A fitted model's guesses for real and hypothetical materials

| Crystal | Space group | System | Theory | Remark | Result |
|---|---|---|---|---|---|
| amorphous Ge42As7Se42S9 | - | - | an ML model of a learned potential | - | mass density ρm 4.38 g cm⁻³ |
| a-SiO2/a-HfO2 (oxide layer: 75% W + 25% Li) | - | - | ML-DFT-r2SCAN | a learned potential made the glass; this method failed a lab check; the HfO2 is largely crystalline | shift in threshold voltage -0.494 V |
| Cd0.875Mg0.125S0.4375Se0.3125Te0.25/InAs0.0625P0.4375Sb0.5 interface, pseudomorphic on InAs(001) | - | - | ML-HSE06+SOC | this method failed a lab check | valence band offset of Cd0.875Mg0.125S0.4375Se0.3125Te0.25 with respect to InAs0.0625P0.4375Sb0.5 -1.02 eV |
| Sc4MgAg2Cu | #166 | - | ML-DFT-r2SCAN | - | shear modulus 30.6 GPa |
| amorphous Cu72Si28 oxide | - | - | an ML model of a learned potential | - | mass density ρm 3.53 g cm⁻³ |
| Sr2YReO6 | #14 | point defect Va_O⁰, O-rich | ML-r²SCAN+U | - | defect formation enthalpy ΔHf 5.52 eV |
| AgBa4Bi2B8O18Cl3 | #102 | - | ML-DFT-HSE06 | - | estimated energy band gap 4.28 eV |
| Ta3Al in contact with alumina | - | - | ML-DFT-r2SCAN | a learned potential made the glass; this method failed a lab check | WF_eff 3.80 eV |